Compound; Symmetry; Theory; Interband ε2 (5 eV)
B3In8NbRh; Imm2, No. 44; ML-DFT-r2SCAN; 7.17